Input parameters for YbNi$_3$: ML-estimated resistivity = 48.4 μΩ cm